Estimated by a model fitted to DFT

compound  space group  case  theory  remark  result
beta-Si3N4  -  Hf(Si)-P(Si) associate  ML-estimated DFT-HSE06  shallow levels aren't counted  (-1/-2) CTL below the CBM 0.92 eV
wurtzite ZnO  P63mc  Sn on Zn's site next to interstitial N  ML-DFT-HSE06  shallow levels aren't counted  (+2/+1) CTL below the CBM 2.07 eV
α-GaN  -  Va(Ga)-Li(i) associate  ML-estimated DFT-HSE06  shallow levels aren't counted  (-1/-2) CTL below the CBM 1.73 eV
α-Al2O3  R-3c  Fe on Al's site next to Si on Al's site  ML-predicted DFT-HSE06  shallow levels aren't counted  (0/-1) CTL below the CBM 1.13 eV
h-BN  P63/mmc  N on B's site next to Si on B's site  ML-estimated DFT-HSE06  shallow levels aren't counted  (+1/0) CTL below the CBM 2.45 eV
cubic Sc2O3  Ia-3  Hf on Sc's site next to interstitial N  ML-predicted DFT-HSE06  shallow levels aren't counted  (+3/+2) CTL below the CBM 4.16 eV